## tetragonal Ba₃Ta₂N₅F₂ (I4/mmm, no. 139), (110) surface plane
ML-PBEsol results
work function Φ: 3.4 eV